Estimates, from a fitted model

# ML-estimated average volume per atom [Å³]; ML-estimated melting temperature [K]; ML-estimated room-temperature thermal conductivity [W/(m K)]
Na2HgGe2S6 | 24.0 846 0.87
YNiH3SeO7 | 10.64 1039 1.99
cesium tantalum selenide (Cs6Ta4Se25) | 31.5 932 0.55
Sr-Mg-Ag compound SrMg2Ag2 | 25.1 857 47.3
PO2 | 13.53 613 5.0
potassium manganese lanthanum oxide (K2Mn2La12O21) | 16.05 1977 2.02
Ca2Co3(SO)2 | 14.51 1498 3.07
Sr9Rh8O24 | 12.60 1709 2.18
NbOAs | 14.46 1711 6.4
NiAg2SiO4 | 12.33 1272 1.62
Ba6BrF4 | 30.3 1155 5.2
AsVF5 [P21/c, monoclinic] | 13.88 750 1.54
cesium lanthanum silver chloride (Cs2LaAgCl6) | 32.5 935 0.418
MgLaMnNbO6 [I4/mcm, tetragonal] | 12.00 1884 2.00
Ga8I2S | 25.3 713 2.46
La(BPd)2 | 15.11 1629 15.4
ErCuTe2IO6 | 17.30 1156 1.24
RbMnCl3 | 26.5 893 1.17
Cu6CoO8 [Fm-3m] | 11.65 1304 3.69
K2NaLaAl2O6 | 14.89 1651 1.62
FeH8C6O3 [P212121, orthorhombic] | 9.48 416 2.45
Li-Ni-Pd compound LiNi2Pd2 | 12.96 1313 67
Er3SnO | 21.2 2072 9.4
scandium sulfide (Sc8S) | 23.0 1748 6.6